Estimates, from a fitted model

Key facts about Y3FeO6 (#36)
• ML-estimated highest phonon frequency: 600 cm^-1
In addition, the ML-estimated highest optical phonon frequency of CeP0.01V0.99O4 is 867 cm⁻¹.
pretty sure the ML-estimated highest optical phonon frequency of In2PbSe4 (#227) is 187 cm⁻¹
This thesis concerns NiAg(WO4)2, which has an ML-estimated highest phonon frequency of 930 cm⁻¹.
Product: Lu7Al
ML-estimated highest phonon frequency: 200 cm-1